# Learned estimates of DFT results for known or invented materials

Within ML-r2SCAN+rVV10, non-crystalline HfGeSe (atomic ratio Hf:Ge:Se = 29:6:65) (remark: a learned potential made the glass) is found to have an elastic modulus (E) of 43.2 GPa.